Surrogate-model predictions

Q: What does ML-predicted r²SCAN+rVV10 give for the NiAl(110)/Ti2N(101) interface (remark: this method has passed no lab check, and failed one on pairs that react)?
A: The ideal work of separation is 2.76 J/m².

Q: What does ML-predicted r²SCAN+rVV10 give for the Zr(0001)/Al-terminated LiAlO2(101) interface (remark: this method failed a lab check: a work of adhesion's change between two substrates)?
A: The ideal work of separation is 2.36 J/m².

Q: What does ML-predicted r²SCAN+rVV10 give for I41/amd Sn(101) on P4/mbm Hf3Si2(100)?
A: The ideal work of separation is 2.62 J/m².

Q: What does ML-predicted r²SCAN+rVV10 give for Cmcm FeAl6(111)/Pm-3m YAg(100)?
A: The ideal work of separation is 2.59 J/m².

Task: estimate the ML-predicted r²SCAN+rVV10 result for Fd-3m Ge(111)/P63mc CdS(0001)B.
Answer: ideal work of separation 1.36 J/m²

Q: What does ML-predicted r²SCAN+rVV10 give for Pm-3m HoMg(100) on Pm-3m MgPd(111)?
A: The ideal work of separation is 3.01 J/m².

Task: estimate the ML-predicted r²SCAN+rVV10 result for P4/mmm FeNi(100) on I-42d CdSnP2(101) (remark: this method failed a lab check: work of separation).
Answer: ideal work of separation 2.45 J/m²

Q: What does ML-predicted r²SCAN+rVV10 give for P6/mmm ThIr5(0001)/C2/m TaSb2(001)?
A: The ideal work of separation is 4.82 J/m².

Q: What does ML-predicted r²SCAN+rVV10 give for Fd-3m CoAl2O4(100)/I41/amd BaCu2O2(001)?
A: The ideal work of separation is 2.39 J/m².

Q: What does ML-predicted r²SCAN+rVV10 give for P21/m NbSe3(001)/Pnma NiSi(001)?
A: The ideal work of separation is 1.82 J/m².

Q: What does ML-predicted r²SCAN+rVV10 give for P4/mmm FePd(001)/P-3m1 CaI2(0001) (remark: this method failed a lab check: work of separation)?
A: The ideal work of separation is 0.38 J/m².

Task: estimate the ML-predicted r²SCAN+rVV10 result for Pnma Nb2C(201)/R-3m KDyS2(10-14) (remark: this method failed a lab check: work of separation).
Answer: ideal work of separation 1.54 J/m²

Q: What does ML-predicted r²SCAN+rVV10 give for I4/m Ti5Se4(100)/I4/mmm Sr4P2O(001) (remark: this method failed a lab check: work of separation)?
A: The ideal work of separation is 0.6 J/m².

Task: estimate the ML-predicted r²SCAN+rVV10 result for P63/mmc Sr(0001)/P3112 V6C5(0001).
Answer: ideal work of separation 2.23 J/m²

Q: What does ML-predicted r²SCAN+rVV10 give for Pm-3m Mg3NF3(100)/F-43m ZnTe(100)?
A: The ideal work of separation is 0.88 J/m².

Task: estimate the ML-predicted r²SCAN+rVV10 result for P3121 Te(10-10)/Cmcm CaSO4(001).
Answer: ideal work of separation 0.21 J/m²

Task: estimate the ML-predicted r²SCAN+rVV10 result for P42/mnm MoO2(101) on Pm-3m LiTl(111).
Answer: ideal work of separation 1.78 J/m²

Q: What does ML-predicted r²SCAN+rVV10 give for the Sb(0001)/V-terminated V3Si(111) interface (remark: this method has passed no lab check, and failed one on pairs that react)?
A: The ideal work of separation is 2.57 J/m².

Task: estimate the ML-predicted r²SCAN+rVV10 result for I4/mmm Gd2BiO2(101)/P-421c Pd4S(110).
Answer: ideal work of separation 2.4 J/m²

Task: estimate the ML-predicted r²SCAN+rVV10 result for Pnma IrGe(001)/Pnma GeSe(100) (remark: this method failed a lab check: work of separation).
Answer: ideal work of separation 0.99 J/m²

Task: estimate the ML-predicted r²SCAN+rVV10 result for P3121 GeO2(10-11) on R-3c IrF3(10-14).
Answer: ideal work of separation 2.24 J/m²

Q: What does ML-predicted r²SCAN+rVV10 give for Cmc21 MoP2(111) on Im-3m Ta(110)?
A: The ideal work of separation is 4.46 J/m².

Task: estimate the ML-predicted r²SCAN+rVV10 result for the Pt3Sn(111)/TiC(110) interface (remark: this method has passed no lab check, and failed one on pairs that react).
Answer: ideal work of separation 3.82 J/m²

Q: What does ML-predicted r²SCAN+rVV10 give for Fm-3m Pd(111) on Pnma SrCO3(100) (remark: this method failed a lab check: work of separation)?
A: The ideal work of separation is 0.8 J/m².